formula & space group & case & theory & remark & result \\
\hline
non-crystalline Ge$_{26}$As$_{25}$Sb$_{8}$Te$_{35}$Se$_{6}$ & - & - & ML-r2SCAN+D3 & a learned potential made the glass & predicted E$_{g}$ excluding tail states 1.06 eV \\
Al host with C solute at T = 900 K & - & - & ML-r2SCAN & - & grain-boundary segregation free energy ΔG$_{seg}$ -0.45 eV \\
Cu$_{3}$F$_{20}$Na$_{2}$Si$_{3}$ & P$\bar{1}$, triclinic & - & ML-r2SCAN & - & hole effective mass 27.7 m0 \\
Co$_{2}$OsTa$_{4}$ThY(0001) & P$\bar{6}$m2, hexagonal & - & ML-r2SCAN & - & surface energy 1.88 J/m^2 \\
non-crystalline Si$_{0.55}$Mg$_{0.45}$O$_{1.015}$N$_{0.357}$ & - & - & an ML model of a learned potential & - & ρ$_{mass}$ 2.74 g/cm³ \\
Cs$_{2}$Nb$_{2}$O$_{7}$Sr & I4/mmm, tetragonal & - & ML-HSE06 & - & predicted E$_{gap}$ 3.00 eV \\
P4$_{2}$/mnm magnesium fluoride (100) on an I4$_{1}$/amd hafnium silicate (110) substrate & - & - & ML-r2SCAN+rVV10 & this method failed a lab check & work of separation W$_{sep}$ 1.74 J/m^2 \\
film of aluminum(111) on lithium oxide (110) & - & - & ML-r2SCAN+rVV10 & this method failed a lab check & work of separation W$_{sep}$ 1.08 J/m^2 \\
BaCuErS$_{3}$ & Cmcm, orthorhombic & single Ba ↔ Er site swap, charge: 0 & ML-r2SCAN & - & site-exchange energy for two neighboring atoms 2.95 eV \\
Au$_{2}$Cu$_{4}$Li$_{6}$S$_{12}$Zr$_{3}$ & C2/m, monoclinic & $\mathrm{v_{S}}^{0}$, sulfur-rich environment & ML-r2SCAN & - & E$_{f}$ 2.27 eV \\
Cu$_{6}$FeZn$_{5}$(1 3 0) & Cmmm, orthorhombic & - & ML-r2SCAN & - & Cl adsorption energy (r2SCAN) -1.47 eV \\
amorphous Si61B31K8 oxide & - & - & ML-r2SCAN with HSE06's shift & a learned potential made the glass; this method failed a lab check & predicted Tauc band gap 7.67 eV \\